Crystal  Space group  Functional  Result
Ca3VN3(100)/LuMg(111) stack  -  ML-r2SCAN+rVV10  minimum interfacial distance 2.16 Å
K2In3NiSn2Pd2Pt14  P4mm, tetragonal  ML-r2SCAN  Debye temperature 228 K